Formula, Space group, Method, Result
Al2Zn2In2SiSn2O12, P1, ML-r2SCAN, electronic permittivity 4.0
Hg2TeCl3, P21/c, ML-HSE06, electronic permittivity 4.9
HgAg2GeS4, Pnma, ML-r2SCAN, electronic permittivity 7.3
Ca3Cs2HI5Br2, P2/m, ML-HSE06, electronic permittivity 3.2
Sr3B6O11F2, P21, ML-r2SCAN, electronic permittivity 2.6
Al8SbN7, F-43m, ML-r2SCAN, electronic permittivity by r2SCAN 5.7
In16PbSe7S16, Cmm2, ML-r2SCAN, electronic permittivity by r2SCAN 5.4
Mg5Zn8HgAs2Se11, P-1, ML-HSE06, electronic permittivity 5.9
SrBi2Nb2O9, P-1, ML-r2SCANh, electronic permittivity 5.0
TiBiO4, Pnc2, ML-HSE06, electronic permittivity 6.0
Mg2SnMoO6, P-1, ML-HSE06, electronic permittivity 4.3
UCsOBr4, C2/m, ML-r2SCAN, electronic permittivity by r2SCAN 3.5
SnCr2BaO6, R3, ML-r2SCAN+U and HSE06, electronic permittivity 4.4
barium magnesium fluoride, I41/a, ML-r2SCAN, electronic permittivity 2.1
yttrium gallium borate, R32, ML-r2SCAN, electronic permittivity by r2SCAN 3.3
Ag2In2Zn4TeSe7, Cm, ML-r2SCAN, electronic permittivity by r2SCAN 7.6
Au2CaF12, P-4m2, ML-r2SCAN, electronic permittivity by r2SCAN 2.5
SrO2F3, P-1, ML-HSE06, electronic permittivity 2.4
MoTiTaNdO9, P312, ML-r2SCAN, electronic permittivity 4.8
LaRbSe4, P4/nbm, ML-HSE06, electronic permittivity 5.8
HoK3Si2O7, R-3, "ML-HSE06, on the structure from r2SCAN", electronic permittivity 2.6
Cu4Bi4O11S, Pc, ML-r2SCAN, electronic permittivity 6.4
Rb16Ag8Sb4P3N, P21/c, ML-HSE06, electronic permittivity 5.8
O2PtH6, Cmce, ML-HSE06, electronic permittivity 3.4